Estimates, from a fitted model

Table. ML-estimated volume per atom [Å³ per atom].
Cl2 N2 O1 Se1 Te1: 22.7
C6 I6 N1 O5 S2 Zn1 (space group Pnma): 25.8
N1 Sm1 Yb1: 20.7
Gd1 P2 Sn1: 22.6
Er3 Nb1 Si7: 17.56
As1 Ir5 Si2 (space group I4/mcm): 13.99
Ba2 O10 P2 Te1: 14.63
Al2 H6 O9 P3 Si3: 12.81